Estimates, from a fitted model

Columns: ML-estimated static dielectric constant; ML-estimated Young's modulus [GPa]; ML-estimated Debye temperature Θ_D [kelvins]; ML-estimated ion-clamped dielectric constant
Y6Zn4O13 is 12.4, 158, 460, 3.65
MgGaSiO4(OH) is 7.8, 187, 640, 2.86
Bi(BSe2)3 is 13.7, 30.6, 170, 7.4
CdSn(TiO3)3 is 37.9, 200, 520, 5.1
K3TeHO4 is 7.4, 32.1, 250, 2.76
MgBa3Ir2O8 is 17.7, 141, 340, 7.1
Ba0.14Sr0.86TiO3 is 471, 250, 500, 5.3
Ba2DyTa0.05Ce0.018Nb0.95O6.04 is 40.7, 203, 430, 4.49
YGeTaO6 is 18.8, 208, 500, 4.14
Ca2LaSbO6 is 18.4, 167, 470, 3.75
HgOBr is 11.0, 28.3, 130, 4.85
CdPtF4 is 6.9, 69, 250, 2.86
magnesium hexafluoroantimonate is 4.83, 46.1, 290, 2.00
Mg0.6Pb1.4O3 is 21.6, 125, 310, 5.6
barium digermanate is 10.8, 117, 390, 3.26
K2Mn(SO4)2 is 7.0, 50, 360, 2.47